Surrogate-model predictions

compound  symmetry  case  theory  remark  result
HfSiO4  I41/amd  N_O-Sc_Si complex  surrogate HSE06  shallow levels aren't counted  location of ε(-1/-2) above the valence band edge 3.64 eV
rhombohedral LaAlO3  R-3c  one N atom in place of a host O atom adjacent to the P-on-O substitution  ML-HSE06  shallow levels aren't counted  location of ε(+6/+4) above the valence band edge 1.01 eV
theta-Al2O3  C2/m  Be occupying one Al site in the first coordination shell of Nb substituting for Al  surrogate HSE06  shallow levels aren't counted  energy of the 0/-1 transition above the valence band top 4.86 eV
tetragonal SrTiO3  I4/mcm  substitutional Si on the O sublattice next to Si in place of one Sr atom  surrogate HSE06  shallow levels aren't counted  position of the +8/+6 level above the VBM 1.45 eV